Calculated results with some random noise added

## monoclinic hafnium oxide, lanthanum-aluminum pair (LaHf–AlHf)
approximate HSE06 results
remark: the host may rearrange around Al_Hf–La_Hf(0)
E(0/2-) - E_VBM: 1.9 eV